crystal & space group & theory & reflectivity at the bottom of the spectral dip [%] \\
\hline
Sr₈NiIn₂ & C2/m & ML-r2SCAN & 48.3 \\
Zr3CrV2 & Cmmm & ML-r2SCAN & 46.4 \\
ScZr₂Rh₃ & P3̄m1 & ML-r2SCAN & 32.2 \\
LaMg₂Au₂Ga₂ & R3̄m & ML-r2SCAN & 39.6 \\
CaK₄Ag₅ & P4/mmm & ML-r2SCAN & 49.3 \\
Y₃Mg₂ & P4/mbm & ML-r2SCAN & 40.9 \\
CaYInZn & P4mm & ML-r2SCAN & 51.3 \\
Ca₃LaMg₈ & R3m & ML-r2SCAN & 51.0 \\
Y₄Fe₂AlSn & R3̄m & ML-r2SCAN & 44.5 \\
Pr3Tl3In3Co14Ni4 & P-62m & ML-r2SCAN & 51.5 \\
Zn₉In₂Ge₆Se₇ & Cmmm & ML-r2SCAN & 35.0 \\
BiTi3N2 & P42 & ML-r2SCAN & 46.1 \\